Task: estimate the ML-r²SCAN+rVV10 with HSE06 band edges result for As_Pd in As1 O4 Pd1 (C2/m, no. 12) (remark: further charges may be stable).
Answer: transition level above valence band (+1/0) 1.59 eV

Task: estimate the ML-RPBE result for the (010) surface of SrRhSb2 (Cmcm).
Answer: adsorption energy of H by RPBE -0.03 eV

Task: estimate the ML-r²SCAN+U result for Ba1 Mo1 S6 Se2 V2 (P-1, no. 2).
Answer: estimated band gap 0.63 eV

Q: What does ML-r²SCAN+rVV10 with HSE06 band edges give for MoSe2(0001) [P6_3/mmc]/ZrO2(100) [Pca2_1], coincidence cell 4?
A: The valence offset (film less substrate) is 2.88 eV.